# Approximate values from a learned model for real and hypothetical materials (not simulated directly)

film of lithium (100) on CZTSe (100); ML-r2SCAN+rVV10 (remark: this method failed a lab check); work of separation per unit area: 2.20 J m⁻²
F-43m AlAs(100) on P4/nmm TmOI(001); ML-r2SCAN+rVV10 (remark: this method failed a lab check); work of separation per unit area: 0.25 J m⁻²
film of cobalt monosilicide (111) on strontium nitride iodide (10-11); ML-r2SCAN+rVV10 (remark: this method failed a lab check); work of separation per unit area: 1.16 J m⁻²
Pnma NiSi(001) on Fm-3m MgF2(110); ML-r2SCAN+rVV10 (remark: this method failed a lab check); work of separation per unit area: 0.74 J m⁻²
film of dysprosium (0001) on iron diphosphide (101); ML-r2SCAN+rVV10 (remark: this method failed a lab check); work of separation per unit area: 3.91 J m⁻²
Cmcm CaPtO3(010) on Fm-3m Cu(111); ML-r2SCAN+rVV10 (remark: this method failed a lab check); work of separation per unit area: 1.97 J m⁻²
film of sodium bromide (100) on titanium nitride (100), lattice match 2; ML-r2SCAN+rVV10 (remark: this method failed a lab check); work of separation per unit area: 0.42 J m⁻²
film of hexagonal boron nitride (0001) on zinc hexafluorostannate (01-12); ML-r2SCAN+rVV10 (remark: this method failed a lab check); work of separation per unit area: 0.18 J m⁻²
film of RbPrSe2 (10-14) on calcium (111); ML-r2SCAN+rVV10 (remark: this method failed a lab check); work of separation per unit area: 0.85 J m⁻²
film of magnesium (0001) on Ca3SnO (110), lattice match 2; ML-r2SCAN+rVV10 (remark: this method failed a lab check); work of separation per unit area: 0.71 J m⁻²
film of bismuth germanate (110) on Ba2OTe (001); ML-r2SCAN+rVV10 (remark: this method failed a lab check); work of separation per unit area: 0.68 J m⁻²
film of copper germanium selenide (010) on MgAl2Se4 (0001); ML-r2SCAN+rVV10 (remark: this method failed a lab check); work of separation per unit area: 0.18 J m⁻²